Properties predicted by machine learning for known or invented materials

Crystal, Symmetry, Theory, Predicted electronic band gap [eV]
Co3Ni2Fe3AlO11, P2/m, ML-r2SCAN+U, 1.5